Surrogate-model predictions

Crystal; Symmetry; System; Functional; Remark; Result
hexagonal beryllium oxide; P63mc, No. 186; La hopping between interstitial positions, wurtzite, 3+ charge state; estimated r2SCAN meta-GGA; -; migration barrier 2.54 eV
gallium phosphide; -; Re-Fe pair (Re_Ga–Fe_i); estimated HSE06 hybrid DFT; shallow levels aren't counted; transition level ε(0/−1) measured from the VBM 1.88 eV
HfSiO4; I41/amd; C on Si's site next to N on O's site; surrogate HSE06 hybrid DFT; -; complex binding energy (energy released on pairing) for (C_Si–N_O)^{+2} from C_Si^{0} + N_O^{+2} 2.52 eV
silicon; -; complex formed by substitutional Ga and a vanadium interstitial defect; ML-predicted HSE06 hybrid DFT; shallow levels aren't counted; transition level ε(+1/0) measured down from the CBM 0.26 eV
monoclinic alumina; C2/m, No. 12; N hopping between interstitial positions, θ-phase, 3+ charge state; ML-predicted r2SCAN meta-GGA; -; migration barrier 1.21 eV
indium phosphide; -; As-Nb pair (As_In–Nb_In); ML-predicted HSE06 hybrid DFT; -; complex binding energy (energy released on pairing) for neutral pair from neutral constituents 0.32 eV
zircon-type ZrSiO4; -; Li-Ni pair (Li_Si–Ni_Zr); ML-HSE06 hybrid DFT; -; complex binding energy (energy released on pairing) for (Li_Si–Ni_Zr)^{-4} from Li_Si^{-2} + Ni_Zr^{-2} -0.39 eV
anatase TiO2; I41/amd; N on O's site next to Sr on Ti's site; estimated HSE06 hybrid DFT; shallow levels aren't counted; transition level ε(0/−3) measured from the VBM 2.49 eV
tetragonal germanium dioxide; P42/mnm, No. 136; migration of the Te_O–V_O pair, rutile, neutral charge state; ML-predicted HSE06 hybrid DFT; -; migration barrier 3.98 eV
rutile SnO2; P42/mnm; In on Sn's site next to Mg on Sn's site; ML-estimated HSE06 hybrid DFT; -; complex binding energy (energy released on pairing) for (In_Sn–Mg_Sn)^{+1} from In_Sn^{0} + Mg_Sn^{+1} 0.95 eV
monoclinic ordered Hf0.5Zr0.5O2; Pc, No. 7; Re-Si pair (Re_Zr–Si_Hf), compositionally ordered alloy; ML-HSE06 hybrid DFT; -; complex binding energy (energy released on pairing) for (Re_Zr–Si_Hf)^{-3} from Re_Zr^{-2} + Si_Hf^{-1} 0.18 eV
cubic calcium fluoride; Fm-3m, No. 225; Sc-vacancy pair (Sc_Ca–V_Ca); ML-estimated HSE06 hybrid DFT; -; complex binding energy (energy released on pairing) for Fermi level in the middle of the gap 0.95 eV
cubic zirconium nitride; Fm-3m, No. 225; migration of the Pd_Zr–V_Zr pair, rock-salt; surrogate r2SCAN meta-GGA; -; migration barrier 3.11 eV
m-zirconia; -; Ta-Fe pair (Ta_Zr–Fe_i); ML-HSE06 hybrid DFT; -; complex binding energy (energy released on pairing) for (Ta_Zr–Fe_i)^{+3} from Ta_Zr^{+1} + Fe_i^{+2} -0.23 eV
β-gallium oxide; C2/m, No. 12; Se-Ta pair (Se_O–Ta_Ga); estimated HSE06 hybrid DFT; -; complex binding energy (energy released on pairing) for neutral pair from neutral constituents 0.09 eV
cubic cuprous oxide; Pn-3m, No. 224; Te-Ni pair (Te_O–Ni_i); surrogate HSE06 hybrid DFT; shallow levels aren't counted; transition level ε(+1/0) measured from the VBM 0.91 eV